However they are worded, all statements below give machine-learned estimates of the named method's results, not calculations or measurements. Some random noise has been added.

The segregation energy (energy change on moving the dopant from inside the semiconductor to its most stable interface site) for interstitial W at the buried interface of V3Ge-covered Si (001) (remark: an idealized interface), according to estimated r²SCAN, is -3.0 eV.
For a system consisting of the Ni_i defect at the interface that Si (110) forms with Sb (remark: an idealized interface), the estimated r²SCAN segregation energy (energy change on moving the dopant from inside the semiconductor to its most stable interface site) is -0.1 eV.
Method: estimated r²SCAN; property: segregation energy per atom (most stable interface position minus a position inside the semiconductor); structure: one Cr atom in an interstitial position located at the Si (001)/LaC2 boundary (remark: an idealized interface); value: -1.4 eV.
As for the Sr5Ge3 (relaxed from COD 8101451)/SiGe (001) heterointerface hosting Sc at an interstitial site (remark: an idealized interface), the bulk-to-interface transfer energy (dopant energy at the best interface site minus that in the semiconductor) with estimated r²SCAN comes out at about -1.15 eV.
Here the bulk-to-interface transfer energy (dopant energy at the best interface site minus that in the semiconductor) for C at a site normally held by Si located at the Si (001)/ScP boundary (remark: an idealized interface) is given by estimated r²SCAN as 0.5 eV.
Based on estimated r²SCAN, the segregation energy (negative when the best interface site is more stable than a site inside the semiconductor) for the GdSi/Ge (110) heterointerface hosting one Te atom in place of a host Ge atom (remark: an idealized interface) is estimated at -3.6 eV.
The predicted best-site segregation energy (interface minus semiconductor interior) for the Na/Si (110) interface with a substitutional As atom (remark: an idealized interface), using estimated r²SCAN, is about -1.7 eV.
For one Au atom in an interstitial position where Ni4B3 meets Si (001) (remark: an idealized interface), the estimated r²SCAN dopant segregation energy is -3.2 eV.
For an extra Mo atom between lattice sites placed at the YC2-on-Si (110) interface (remark: an idealized interface), the interface segregation energy expected from estimated r²SCAN is -1.87 eV.
